# Values estimated by a neural network for possibly hypothetical materials

Compound  Symmetry  Method  ω_p [eV]
Y2CuSi  P21/m  ML-DFT-r2SCAN  2.4